Estimates for ideal, clean interfaces

Calculations on La (001) deposited on LaAlO$_3$ (10$\bar{1}$0) (rhombohedral perovskite type) with estimated r2SCAN+rVV10 (remark: this method failed a lab check: a work of adhesion's change between two substrates) yield an interface separation energy of 1.31 J m-2.

Calculations on Pm$\bar{3}$m ZrRh$_3$ (111) on P6$_3$/mmc MoTe$_2$ (0001) with estimated r2SCAN+rVV10 (remark: this method failed a lab check: work of separation) yield a work of separation per unit area of 1.66 J m-2.

Calculations on Pm-3m ZrRu(110) on Cmcm HfGe2(001) with estimated r2SCAN+rVV10 yield a work of separation per unit area of 3.06 J m-2.

With estimated r2SCAN+rVV10, we obtain for Fdd2 Y$_3$Ge$_5$ (011) on I4/mmm TaNi$_2$ (001) a work of separation per unit area of 3.4 J m-2.

Calculations on Im$\bar{3}$m Nb (110) on Pnma Sb$_2$Se$_3$ (101) with estimated r2SCAN+rVV10 (remark: this method failed a lab check: work of separation) yield a work of separation per unit area of 2.93 J m-2.

Calculations on P6$_3$/mmc La (0001) on F$\bar{4}$3m GaN (111)A with estimated r2SCAN+rVV10 (remark: this method failed a lab check: work of separation) yield a work of separation per unit area of 3.04 J m-2.

With estimated r2SCAN+rVV10, we obtain for P6$_3$/mmc Pt$_2$Si$_3$ (0001) on Pm$\bar{3}$m SrTiO$_3$ (100) (remark: this method failed a lab check: work of separation) a work of separation per unit area of 1.42 J m-2.

With estimated r2SCAN+rVV10, we obtain for C2/c LuNbO$_4$ (010) on R$\bar{3}$m MgCN$_2$ (11$\bar{2}$0) a work of separation per unit area of 0.94 J m-2.

With estimated r2SCAN+rVV10, we obtain for Pm$\bar{3}$m FeRh (100) on Immm V$_3$B$_4$ (001) a work of separation per unit area of 6.86 J m-2.

Calculations on P6$_3$mc GaN (10$\bar{1}$0) on P4/nbm BaAl$_2$Te$_4$ (100) with estimated r2SCAN+rVV10 yield a work of separation per unit area of 0.38 J m-2.

With estimated r2SCAN+rVV10, we obtain for Pm-3m RuAl(100) on Pbcn V2C(111) a work of separation per unit area of 5.6 J m-2.

With estimated r2SCAN+rVV10, we obtain for Fm$\bar{3}$m K$_2$SiF$_6$ (110) on Fm$\bar{3}$m SrF$_2$ (110) a work of separation per unit area of 0.46 J m-2.